Learned estimates of DFT results for materials that may not exist.

ML-r²SCAN with HSE06 band edges run on Ta₅Si₃/GaN(101̄0) interface (remark: this method failed a lab check) finished: electron barrier = 0.84 eV
ML-r²SCAN run on HfTaGa₆ in P4/mmm, pair of Ga_Ta and Ta_Ga antisite defects, charge: 0 finished: energy to exchange two nearby atoms = 2.69 eV
ML-r²SCAN run on LaCo₂Si₂ in Cmce finished: bulk modulus = 119 GPa
ML-r²SCAN+rVV10 run on TaNi₃(010)/MoC(101̄1) stack (remark: this method failed a lab check) finished: work of separation = 5.01 J/m²
ML-r²SCAN+rVV10 run on cesium hydrosulfide in P2₁/m, (001) surface plane finished: ionization potential = 4.51 eV
ML-HSE run on BaIn₂O₄ in P2₁/c, I substitutional on O (I_O) (remark: further charges may be stable) finished: transition level above valence band (+1/0) = 2.69 eV
ML-HSE run on melt-quenched amorphous (Al₂O₃)₀.₂₈₉(La₂O₃)₀.₁₉₃(SiO₂)₀.₃₅₆(MgO)₀.₁₆₃ (remark: a learned potential made the glass) finished: predicted gap with tail states = 5.46 eV
ML-r²SCAN+rVV10 run on C₅H₄N₂O₇U in P2₁/c finished: predicted band gap = 2.59 eV
ML-r²SCAN+rVV10 run on C₂H₆As₈O₄ in P1̄ finished: predicted band gap = 1.85 eV
ML-r²SCAN run on interface between Bi₃Co and a-HfO₂, interfacial oxygen 7 nm⁻² (remark: a learned potential made the glass) finished: unrelaxed work of separation = 2.17 J/m²
ML-r²SCAN+rVV10 run on Pd₇Se₄(010)/monoclinic Ga₂O₃(100) stack (remark: this method failed a lab check) finished: work of separation = 0.75 J/m²
ML-r²SCAN run on ordered NaInSb₃.₅As₀.₅ in P2₁/m, temperature: 300 finished: mean lattice thermal conductivity with one isotope of each element at 300 K by the Boltzmann equation in r2SCAN = 0.74 W/(m K)
ML-r²SCAN+rVV10 run on Nb3SeI4Br3 in P3 finished: hole mass = 8.2 m_e
ML-r²SCAN+rVV10 with HSE06 band edges run on Fm-3m KH(110) on Fm-3m KI(110) finished: valence offset (film less substrate) = 0.78 eV
ML-r²SCAN run on Nb₂CSe₂ in P3̄c1, (011̄2) surface plane finished: work function = 5.15 eV
ML-r²SCAN run on Pd3Ag2P2 in C2/m finished: plasma frequency = 4.20 eV